Formula & Space group & System & Method & Result \\
\hline
Zr5BeSb3 & P63/mcm & (10-10) surface & ML-RPBE & energy of adsorption of CO (GGA-RPBE) -1.85 eV \\
Ba5MgO6 & C2/m & (131) surface & an ML model of the study of adsorption in HSE06+D4 (starting from r²SCAN's structures) & HSE06-D4 Ead of F -0.02 eV \\